Estimates, from a fitted model

For each compound: ML-estimated bandgap [electron-volts]; ML-estimated atomic volume Ω [Å³]
Rb₁.₅Na₀.₅In₂GeAs₆ | 1.08 28.8
Pd₃Na₂O₇ | 1.32 12.16
Ca₀.₅Ba₀.₅NbNO₂ | 2.07 13.47
MgSi0.6Sn0.4AsP | 1.81 23.4
RbDy₁.₉La₀.₁Ag₃Te₅ | 1.21 30.4
Mg₂As₄O₁₁ (C2/c, No. 15) | 4.87 11.41
Ca₁.₆Ba₀.₄PtN₂ | 0.93 17.46
Cl₃Er₀.₂Fe₀.₈ | 2.37 25.1
TaCsSe₂O₇ | 4.50 16.96
KSrF₃ | 10.26 18.83
CoSrS₂F | 1.33 18.16
Sb₂Se₀.₄S₂.₆ | 1.48 24.7
Cu₀.₆₆₅Ge₀.₃₆Ga₀.₆₃₅Se₀.₀₁S₁.₉₉ | 2.28 19.66
LaCu₀.₈Ca₀.₂OSe (P4/nmm, No. 129) | 2.61 18.64
PtYb₂Zr₂O₈ | 2.98 12.45
GdCsO₂ | 4.41 19.42